Properties predicted by machine learning for real and hypothetical materials (not calculations).

We ran ML-r2SCAN with hybrid band edges on a film of a-Hf0.7Ga0.3O1.35N0.34 on GaN (remark: a learned potential made the glass; this method failed a lab check) and found that its electron barrier is 1.29 eV.
When a film of a-Al0.7Ta0.3O1.8 on Ge is calculated with ML-r2SCAN with hybrid band edges (remark: a learned potential made the glass; this method failed a lab check), the electron barrier is 2.44 eV.
When amorphous Pr0.8B0.2O1.5 on Si is calculated with ML-r2SCAN with hybrid band edges (remark: a learned potential made the glass; this method failed a lab check; 4f levels left out), the electron barrier is 2.00 eV.
We ran ML-r2SCAN with hybrid band edges on a film of a-Al0.5Ga0.5Se0.91N0.39 on 1L-WS2 (remark: a learned potential made the glass; this method failed a lab check) and found that its electron barrier is 0.89 eV.